Estimates from a network trained on simulations

bilayer Pt2CsSe3 was studied in ML-r2SCAN+rVV10 (remark: this method failed a lab check), where its work of separation equals 0.372 J/m². BL V2Se3 was studied in ML-r2SCAN+rVV10 (remark: this method failed a lab check), where its work of separation equals 0.344 J/m².